Machine-learning estimates, not calculations

According to ML-estimated HSE06 hybrid DFT, B migration by the interstitial mechanism in GeO2 (space group P3121) (α-quartz, charge -1) has a migration barrier of 2.22 eV.

According to ML-HSE06 hybrid DFT, the (Ag(Ga) + K(Ga)) complex in zinc blende GaAs has an E_bind (positive means attraction) for Ag(Ga)′ + K(Ga)^× ⇌ (Ag(Ga)–K(Ga))′ of 0.4 eV.

At the ML-estimated r2SCAN meta-GGA level, diffusion of interstitial B in bixbyite Y2O3 (q=+1) shows a migration barrier of 1.8 eV.

At the estimated HSE06 hybrid DFT level, the (C(O) + N(i)) complex in A-type La2O3 shows an E_bind (positive means attraction) for C(O)^•••• + N(i)^• ⇌ (C(O)–N(i))^••••• of 2.45 eV.

According to surrogate HSE06 hybrid DFT, a vacancy of Ga next to interstitial K in CuAu-I ordered InGaAs2 (space group P-4m2) (an ordered alloy) (remark: shallow levels aren't counted) has a (-/2-) charge transition level above the VBM of 0.13 eV.

According to ML-predicted HSE06 hybrid DFT, the (S(N) + Ta(B)) complex in h-BN (space group P63/mmc, #194) has an E_bind (positive means attraction) for S(N)^× + Ta(B)′ ⇌ (S(N)–Ta(B))′ of 3.31 eV.

At the ML-predicted HSE06 hybrid DFT level, the (Ge(Si) + Se(O)) complex in alpha-quartz SiO2 (space group P3221, #154) (remark: shallow levels aren't counted) shows a (-/2-) charge transition level above the VBM of 7.05 eV.

At the ML-estimated HSE06 hybrid DFT level, the (Ag(Al) + B(La)) complex in rhombohedral LaAlO3 (space group R-3c, #167) shows an E_bind (positive means attraction) for Ag(Al)^• + B(La)^•• ⇌ (Ag(Al)–B(La))^••• of 0.99 eV.

At the ML-estimated HSE06 hybrid DFT level, the (v(Te) + v(Zn)) complex in zinc blende ZnTe shows an E_bind (positive means attraction) for v(Te)^× + v(Zn)′′ ⇌ (v(Te)–v(Zn))′′ of 0.62 eV.

According to surrogate HSE06 hybrid DFT, the (Hf(In) + W(In)) complex in zinc blende InP (remark: shallow levels aren't counted) has a (+/0) charge transition level above the VBM of 1.32 eV.

According to surrogate HSE06 hybrid DFT, the (Ge(Si) + Re(Si)) complex in 4H-SiC (remark: shallow levels aren't counted) has a (0/-) charge transition level above the VBM of 2.7 eV.

At the surrogate HSE06 hybrid DFT level, the (Lu(Ga) + Ta(Ga)) complex in wurtzite GaN (remark: shallow levels aren't counted) shows a (+/0) charge transition level below the CBM of 0.26 eV.

At the ML-estimated HSE06 hybrid DFT level, the (C(O) + Cd(Hf)) complex in monoclinic HfO2 (space group P21/c, #14) shows an E_bind (positive means attraction) for neutral defects of 5.64 eV.

At the estimated HSE06 hybrid DFT level, the (F(O) + Lu(Cu)) complex in Cu2O (space group Pn-3m, #224) shows an E_bind (positive means attraction) for F(O)′ + Lu(Cu)^• ⇌ (F(O)–Lu(Cu))^× of 1.17 eV.

At the ML-HSE06 hybrid DFT level, the (As(Al) + Si(Al)) complex in wurtzite AlN (remark: shallow levels aren't counted) shows a (3+/+) charge transition level above the VBM of 2.47 eV.

At the surrogate HSE06 hybrid DFT level, Cr migration by the interstitial mechanism in Al2O3 (space group C2/m) (θ-phase, charge +2) shows a migration barrier of 0.75 eV.

At the ML-predicted HSE06 hybrid DFT level, Ni migration by the vacancy mechanism in TiO2 (space group P42/mnm) (rutile, on Ti's site, paired with a vacancy of Ti, charge -2) shows a migration barrier of 2.07 eV.

At the ML-predicted HSE06 hybrid DFT level, the (F(S) + Se(S)) complex in 2H-MoS2 (space group P63/mmc, #194) shows an E_bind (positive means attraction) for neutral defects of 0.05 eV.

According to surrogate HSE06 hybrid DFT, the (Pt(Si) + Si(i)) complex in diamond cubic Si (remark: shallow levels aren't counted) has a (2+/+) charge transition level above the VBM of 0.23 eV.

According to ML-estimated HSE06 hybrid DFT, Li on Zr's site next to a vacancy of O in monoclinic ZrO2 (space group P21/c) has an E_bind (positive means attraction) for Li(Zr)′ + v(O)^•• ⇌ (Li(Zr)–v(O))^• of 1.56 eV.

At the ML-estimated HSE06 hybrid DFT level, the (C(Ge) + Sb(Ge)) complex in diamond-cubic Ge shows an E_bind (positive means attraction) for C(Ge)^× + Sb(Ge)^• ⇌ (C(Ge)–Sb(Ge))^• of -0.05 eV.

According to ML-r2SCAN meta-GGA, He migration by the interstitial mechanism in AlAs (space group F-43m) (zinc-blende, charge 0) has a migration barrier of 0.82 eV.

According to estimated HSE06 hybrid DFT, the (Cd(Sn) + v(O)) complex in rutile SnO2 has an E_bind (positive means attraction) for Cd(Sn)′ + v(O)^•• ⇌ (Cd(Sn)–v(O))^• of 1.85 eV.

At the ML-estimated HSE06 hybrid DFT level, the (Be(Zn) + N(O)) complex in wurtzite ZnO (space group P63mc, #186) shows an E_bind (positive means attraction) for Be(Zn)^× + N(O)^× ⇌ (Be(Zn)–N(O))^× of 0.22 eV.

At the ML-HSE06 hybrid DFT level, diffusion of interstitial In in zinc blende ZnSe (q=+1) shows a migration barrier of 1.04 eV.

According to estimated HSE06 hybrid DFT, the (K(Zr) + H(i)) complex in HfZrO4 (space group Pc, #7) (long-range-ordered alloy) (remark: shallow levels aren't counted) has a (+/0) charge transition level above the VBM of 0.91 eV.

At the estimated HSE06 hybrid DFT level, the (Mo(Ga) + Cr(i)) complex in beta-Ga2O3 (space group C2/m, #12) (remark: shallow levels aren't counted) shows a (+/0) charge transition level above the VBM of 3.73 eV.

At the ML-HSE06 hybrid DFT level, Ge on Si's site next to Te on O's site in Si2N2O (space group Cmc21) shows an E_bind (positive means attraction) for neutral defects of 0.53 eV.

According to ML-estimated HSE06 hybrid DFT, the (Fe(Si) + Ti(Si)) complex in β-Si3N4 (space group P63/m, #176) has an E_bind (positive means attraction) for neutral defects of 0.23 eV.

According to ML-estimated r2SCAN meta-GGA, diffusion of the K(Ru)-v(Ru) complex in hcp Ru has a migration barrier of 2.53 eV.

At the ML-HSE06 hybrid DFT level, O-site C adjacent to a vanadium interstitial defect in cubic Sc2O3 shows an E_bind (positive means attraction) for C(O)^••• + vanadium(i)^•• ⇌ (C(O)–vanadium(i))^••••• of -0.51 eV.

At the estimated HSE06 hybrid DFT level, the (Mo(Zr) + Li(i)) complex in zircon-type ZrSiO4 shows an E_bind (positive means attraction) for neutral defects of 1.87 eV.